Estimates for ideal, clean interfaces

| compound | method | work of interfacial separation [J m-2] |
|---|---|---|
| cubic Nb₃Al₂C (100) grown on cubic nickel monoaluminide (110) | ML-predicted r2SCAN+rVV10 | 3.22 |
| rhombohedral strontium cyanamide (01-12) grown on cubic cobalt(II,III) oxide (100) | ML-predicted r2SCAN+rVV10 | 1.51 |
| Fd-3m Fe3O4(111) on Pm-3m RuAl(100) | ML-predicted r2SCAN+rVV10 | 4.09 |
| tetragonal HgCdTe₂ (100) [zincblende (110)] grown on monoclinic HgCdO₂ (100) | ML-predicted r2SCAN+rVV10 | 0.71 |